## monoclinic Pb2O3 (100) on a rhombohedral SnSb2Te4 (0001) substrate
ML-r2SCAN+rVV10 with HSE06 band edges results
valence-band edge of Pb2O3 above that of SnSb2Te4: -1.36 eV

## Pm-3m KMgF3(100) on Fd-3m Y2Ti2O7(100)
ML-r2SCAN+rVV10 with HSE06 band edges results
valence-band edge of KMgF3 above that of Y2Ti2O7: -2.74 eV

## hexagonal BeO (11-20) on a fluorite ThO2 (110) substrate
ML-r2SCAN+rVV10 with HSE06 band edges results
valence-band edge of BeO above that of ThO2: -0.62 eV

## cubic CdS (110) on a trigonal SrMg2N2 (10-11) substrate
ML-r2SCAN+rVV10 with HSE06 band edges results
valence-band edge of CdS above that of SrMg2N2: -1.04 eV

## Fm-3m CaSe(100) on R3c BiFeO3(11-20)
ML-r2SCAN+rVV10 with HSE06 band edges results
valence-band edge of CaSe above that of BiFeO3: 1.47 eV

## Pnnm FeP2(101) on R-3c AlF3(10-14)
ML-r2SCAN+rVV10 with HSE06 band edges results
valence-band edge of FeP2 above that of AlF3: 6.05 eV

## Fm-3m BaSe(100) on R-3m SmSI(0001)
ML-r2SCAN+rVV10 with HSE06 band edges results
remark: 4f levels left out
valence-band edge of BaSe above that of SmSI: 1.88 eV

## cubic CdS (110) on an InSe (0001) (P63/mmc) substrate
ML-r2SCAN+rVV10 with HSE06 band edges results
valence-band edge of CdS above that of InSe: -0.70 eV

## HfO2 (001) (Pbca) on a monoclinic BiSe2 (100) substrate
ML-r2SCAN+rVV10 with HSE06 band edges results
valence-band edge of HfO2 above that of BiSe2: -3.14 eV

## rhombohedral CaPtF6 (01-12) on a monoclinic BiO2 (100) substrate
ML-r2SCAN+rVV10 with HSE06 band edges results
valence-band edge of CaPtF6 above that of BiO2: -2.56 eV

## cubic SrO (100) on a hexagonal LiO (0001) substrate
ML-r2SCAN+rVV10 with HSE06 band edges results
valence-band edge of SrO above that of LiO: 0.15 eV

## cubic BaS (100) on a cubic AlAs (110) substrate
ML-r2SCAN+rVV10 with HSE06 band edges results
valence-band edge of BaS above that of AlAs: -1.06 eV

## rock-salt LuN (100) on a trigonal Ge2Sb2Te5 (0001) substrate
ML-r2SCAN+rVV10 with HSE06 band edges results
valence-band edge of LuN above that of Ge2Sb2Te5: 0.11 eV

## monoclinic HfSe3 (001) on a rhombohedral LiRhO2 (10-14) substrate
ML-r2SCAN+rVV10 with HSE06 band edges results
valence-band edge of HfSe3 above that of LiRhO2: 0.40 eV

## rhombohedral NaHF2 (01-12) on a cubic C (100) substrate
ML-r2SCAN+rVV10 with HSE06 band edges results
valence-band edge of NaHF2 above that of C: -3.32 eV

## tetragonal BaSrTi2O6 (100) [perovskite (110)] on an orthorhombic CrSBr (001) substrate
ML-r2SCAN+rVV10 with HSE06 band edges results
valence-band edge of BaSrTi2O6 above that of CrSBr: 0.04 eV